Estimates, from a fitted model

Table. ML-estimated bulk modulus B [GPa].
NdLuO3, 160
Zr2GaN, 170
In0.0744Al0.8556H2, 23
Ti4B3, 190
V3C2, 270
MnAsSe3, 33
AlGe (Pm-3m), 69
Ta0.5Nb0.5C0.98, 320